However they are worded, all statements below give machine-learned estimates of the named method's results, not calculations or measurements. Some random noise has been added.

Question: For a monovacancy with one Se substituted in its first shell in Si (Fd-3m) after capturing the Pd interstitial (remark: all defects neutral), what is the stepwise interstitial binding energy in ML-predicted HSE06? Answer: 3.7 eV.
The relaxed separation energy per unit area for Ag(111) bonded to baddeleyite-type ZrO2(-111) with O at 1/4 monolayer coverage in between (remark: this method failed a lab check: a work of adhesion's change between two substrates), according to ML-predicted r2SCAN+rVV10, is 1.15 J/m2.
If ML-predicted r2SCAN+rVV10 is used for the interface between In(101) and δ-MoN-type MoN(0001) containing 6.2 atoms/nm² of Cl (remark: this method has passed no lab check, and failed one on pairs that react), the resulting film-substrate work of separation (including relaxation, with the impurity remaining on the surface where it is more stable) is 1.26 J/m².
For the interstitial binding energy (relative to the existing neutral cluster and a distant neutral interstitial, positive if bound) for germanium containing the Zn_i defect attached to a cluster of four Ga substituted next to a vacancy, the ML-predicted HSE06 value is 3.2 eV.
[ML-predicted HSE06] The pair binding energy (energy of the isolated neutral defects minus that of the neutral pair) for silicon containing interstitial Zn and In on the Si sublattice as nearest neighbours is 1.68 eV.
For a complex of the Hf vacancy and W on the Hf sublattice at nearest-neighbour separation in HfZrO4 (Pc), the defect-pair binding energy (all species neutral, positive for attraction) at the ML-predicted HSE06 level of theory is about 2.60 eV.
Estimated relaxed interfacial work of separation for Au(001) bonded to caesium chloride-type RuSi(110) with 12.5 atoms/nm² of H in between (remark: this method has passed no lab check, and failed one on pairs that react) (ML-predicted r2SCAN+rVV10): 1.26 J/m2.
The ML-predicted HSE06 value of the binding energy (neutral pair relative to its separate neutral parts, positive if bound) for Al at a site normally held by Ge adjacent to the Mn-on-Ge substitution in Ge is about 0.21 eV.
Question: For the Al_i defect at the plane of contact between Ba and Si(001) (remark: an idealized interface), what is the dopant segregation energy in ML-predicted r2SCAN? Answer: -2.7 eV.
Checked the ML-predicted HSE06 pair binding strength (energy by which the neutral pair lies below its separate neutral constituents) for zinc-blende GaP with a single Pt atom replacing Ga sitting right next to Sb occupying one P site and got about 0.2 eV.
For a single B interstitial at the interface between ZrPt3 and Si(111) (remark: an idealized interface), we find the ML-predicted r2SCAN segregation energy (best interface site versus semiconductor bulk, negative values favour pile-up) to be -3.07 eV.
Question: For an interface holding 0.16 ML of F between Ag(111) and corundum-type Al2O3(0001) (remark: this method failed a lab check: a work of adhesion's change between two substrates), what is the relaxed film-substrate work of separation in ML-predicted r2SCAN+rVV10? Answer: 1.0 J/m2.
The work of separation (relaxed separated slabs minus the joined interface, per unit area, with the impurity on its preferred side) that ML-predicted r2SCAN assigns to the Ag(111)/TiSi-ended Mn5Si3-type Ti5Si3(10-11) junction incorporating O impurities at 6.6e14 cm⁻² (remark: not checked against measurements) is 0.7 J/m².
The entry for the O monovacancy in the first coordination shell of a single C atom replacing O in LaAlO3 records the ML-predicted HSE06 pair dissociation energy (energy needed to split the neutral pair into isolated neutral defects) as 3.5 eV.
The ML-predicted r2SCAN data give the segregation energy (dopant energy at the best interface site minus that inside the semiconductor) for an extra Nb atom between lattice sites at the Mg/Si(001) interface (remark: an idealized interface) as about -1.1 eV.
For the ScNi2Ga/Si(110) interface with Ga substituting for Si (remark: an idealized interface), ML-predicted r2SCAN gives the interfacial segregation energy (energy at the preferred interface site, taking the semiconductor interior as zero) as about -0.83 eV.
